Learned estimates of DFT results for possibly hypothetical materials (not first-principles results)

formula & symmetry & case & method & remark & result \\
\hline
SrTaF7 & P21/m & W on Ta's site & ML-r²SCAN with HSE06 band edges & further charges may be stable & acceptor level (0/-) above E$_{v}$ 6.22 eV \\
Zr3Pa2Co6P8 & P4/nmm & - & ML-r2SCAN & - & ΔH$_{f}$ -1.07 eV atom⁻¹ \\